Estimates from a network trained on simulations for known or invented materials (not simulated directly):

Rb2PbCl2F4 (I4/mmm) by ML-r2SCAN+rVV10 → predicted least direct gap 3.38 eV